Estimated by a model fitted to DFT

[estimated r²SCAN+rVV10] Cs(100) deposited on In(001): W_sep = 0.8 J m-2
[estimated r²SCAN+rVV10] R-3m PdCoO2(0001) on Pca21 HfO2(100) (remark: this method failed a lab check: work of separation): W_sep = 2.24 J m-2
[estimated r²SCAN+rVV10] P63/mmc Tm(0001) on R-3m KLaO2(0001) (remark: this method failed a lab check: work of separation): W_sep = 0.37 J m-2
[estimated r²SCAN+rVV10] interface between CuPd(110) and TiN(001) (rock salt type) (remark: this method has passed no lab check, and failed one on pairs that react): W_sep = 2.22 J m-2
[estimated r²SCAN+rVV10] Pbam Ti9Se2(010) on I4/mmm SrO2(001) (remark: this method failed a lab check: work of separation): W_sep = 4.83 J m-2
[estimated r²SCAN+rVV10] CuAu3(111) deposited on TaIr3(111): W_sep = 3.76 J m-2
[estimated r²SCAN+rVV10] Im-3m Li(111) on P6/mmm HfB2(0001): W_sep = 3.85 J m-2
[estimated r²SCAN+rVV10] HoTl(100) deposited on Sr(10-10): W_sep = 1.69 J m-2
[estimated r²SCAN+rVV10] ThP(100) deposited on CaMg2Bi2(0001) (remark: this method failed a lab check: work of separation): W_sep = 1.2 J m-2
[estimated r²SCAN+rVV10] SrMg2As2(0001) deposited on Li2CN2(100): W_sep = 0.68 J m-2
[estimated r²SCAN+rVV10] I4/mcm W2B(101) on Fm-3m ZrN(100): W_sep = 3.33 J m-2
[estimated r²SCAN+rVV10] ZrW2(111) deposited on Zn(0001): W_sep = 3.43 J m-2
[estimated r²SCAN+rVV10] LaCd(100) deposited on K(100): W_sep = 0.73 J m-2
[estimated r²SCAN+rVV10] LaGa2(0001) deposited on PbSe(111) (remark: this method failed a lab check: work of separation): W_sep = 1.94 J m-2
[estimated r²SCAN+rVV10] Nd(0001) deposited on WSe2(0001) (remark: this method failed a lab check: work of separation): W_sep = 1.07 J m-2
[estimated r²SCAN+rVV10] Fm-3m CaO(100) on Pna21 MgSiN2(100): W_sep = 1.36 J m-2